Q: What does ML-r2SCAN meta-GGA give for orthorhombic Sr9B8N14 (#65)?
A: The mean electron effective mass is 0.51 electron masses.

Q: What does ML-r2SCAN meta-GGA give for RbTiIO6 (P6322)?
A: The mean electron effective mass is 1.02 electron masses.

Q: What does ML-r2SCAN+rVV10 give for monoclinic HfNF7 (#15)?
A: The mean electron effective mass is 9.7 electron masses.

Task: estimate the ML-r2SCAN+U result for Mn6ScO12 (P-1).
Answer: mean electron effective mass 2.68 electron masses

Task: estimate the ML-r2SCAN+rVV10 result for orthorhombic HgMg2TeSe2 (#65).
Answer: mean electron effective mass 0.178 electron masses

Task: estimate the ML-r2SCAN+U result for orthorhombic UTl2Br4Cl2 (#29).
Answer: mean electron effective mass 18.1 electron masses

Q: What does ML-r2SCAN meta-GGA give for monoclinic Ti2Li3Ag5S8 (#15)?
A: The mean electron effective mass is 2.8 electron masses.

Task: estimate the ML-r2SCAN meta-GGA result for orthorhombic Au2CaS4 (#52).
Answer: mean electron effective mass 0.84 electron masses